monoclinic SrFe$_{2}$O$_{4}$ (space group P2$_{1}$/c) | ML-r²SCANh (remark: without LO-TO splitting) | maximum zone-center phonon frequency (no LO-TO splitting) 785 cm^-1
monoclinic barium orthogermanate (space group P2$_{1}$/m) | ML-r2SCAN (remark: without LO-TO splitting) | maximum zone-center phonon frequency (no LO-TO splitting) 747 cm^-1
Rb3Ce2US6 (space group C2/m) | ML-r²SCAN+rVV10 (remark: without LO-TO splitting) | maximum zone-center phonon frequency (no LO-TO splitting) 266 cm^-1
monoclinic Cu$_{2}$CoScO$_{5}$ (space group C2/m) | ML-r²SCAN+U (remark: without LO-TO splitting) | maximum zone-center phonon frequency (no LO-TO splitting) 669 cm^-1
triclinic Pr$_{15}$AlSi$_{11}$C$_{2}$N$_{28}$ (space group P$\bar{1}$) | ML-r²SCANh (remark: without LO-TO splitting) | maximum zone-center phonon frequency (no LO-TO splitting) 1067 cm^-1
rhombohedral Sr$_{3}$TbRhO$_{6}$ (space group R$\bar{3}$c) | ML-r2SCAN (remark: without LO-TO splitting) | maximum zone-center phonon frequency (no LO-TO splitting) 577 cm^-1
monoclinic Na$_{2}$Ho$_{2}$B$_{2}$TeO$_{10}$ (space group P2$_{1}$/c) | ML-r2SCAN (remark: without LO-TO splitting) | maximum zone-center phonon frequency (no LO-TO splitting) 1396 cm^-1
trigonal Zr$_{8}$Al$_{28}$GaCo$_{4}$Cu$_{7}$ (space group P3m1) | ML-r2SCAN (remark: without LO-TO splitting) | maximum zone-center phonon frequency (no LO-TO splitting) 436 cm^-1
orthorhombic lanthanum bromide (space group Cmcm) | ML-r²SCAN+rVV10 (remark: without LO-TO splitting) | maximum zone-center phonon frequency (no LO-TO splitting) 169 cm^-1
Ir4BiY3S14 (space group R-3m) | ML-r2SCAN (remark: without LO-TO splitting) | maximum zone-center phonon frequency (no LO-TO splitting) 385 cm^-1
LiBaSb (space group Pnma) | ML-r2SCAN (remark: without LO-TO splitting) | maximum zone-center phonon frequency (no LO-TO splitting) 314 cm^-1
monoclinic yttrium tantalate (space group P2/c) | ML-HSE06 (remark: without LO-TO splitting) | maximum zone-center phonon frequency (no LO-TO splitting) 833 cm^-1
rhombohedral Sc$_{3}$In$_{4}$Ni$_{5}$O$_{16}$ (space group R3) | ML-r²SCAN+U (remark: without LO-TO splitting) | maximum zone-center phonon frequency (no LO-TO splitting) 626 cm^-1
orthorhombic AlSnSiAs (space group Pmn2$_{1}$) | ML-r²SCAN+rVV10 (remark: without LO-TO splitting) | maximum zone-center phonon frequency (no LO-TO splitting) 424 cm^-1
triclinic K$_{2}$Au$_{2}$SnS$_{4}$ (space group P$\bar{1}$) | ML-r²SCAN+rVV10 (remark: without LO-TO splitting) | maximum zone-center phonon frequency (no LO-TO splitting) 369 cm^-1
cubic Li$_{8}$CeTe$_{6}$ (space group P2$_{1}$3) | ML-r2SCAN (remark: without LO-TO splitting) | maximum zone-center phonon frequency (no LO-TO splitting) 353 cm^-1
monoclinic barium pyroborate (space group P2$_{1}$/c) | ML-r2SCAN (remark: without LO-TO splitting) | maximum zone-center phonon frequency (no LO-TO splitting) 1421 cm^-1
rhombohedral MnMo(RuO$_{3}$)$_{2}$ (space group R$\bar{3}$) | ML-r²SCAN+U (remark: without LO-TO splitting) | maximum zone-center phonon frequency (no LO-TO splitting) 655 cm^-1
orthorhombic Ti$_{5}$CoSiB$_{11}$ (space group Pbam) | ML-r2SCAN (remark: without LO-TO splitting) | maximum zone-center phonon frequency (no LO-TO splitting) 898 cm^-1
BiTiO3 (space group Pnma) | ML-PBEsol+U (remark: without LO-TO splitting) | maximum zone-center phonon frequency (no LO-TO splitting) 632 cm^-1
cubic Cu$_{7}$Ga (space group Fm$\bar{3}$m) | ML-r2SCAN (remark: without LO-TO splitting) | maximum zone-center phonon frequency (no LO-TO splitting) 258 cm^-1
orthorhombic K$_{3}$NpO$_{4}$ (space group Fmmm) | ML-r2SCAN (remark: without LO-TO splitting) | maximum zone-center phonon frequency (no LO-TO splitting) 605 cm^-1
cubic TlNbO$_{4}$ (space group F$\bar{4}$3m) | ML-PBE0 (remark: without LO-TO splitting) | maximum zone-center phonon frequency (no LO-TO splitting) 923 cm^-1
monoclinic Ca$_{4}$Ga$_{4}$SiO$_{8}$ (space group C2/m) | ML-r2SCAN (remark: without LO-TO splitting) | maximum zone-center phonon frequency (no LO-TO splitting) 806 cm^-1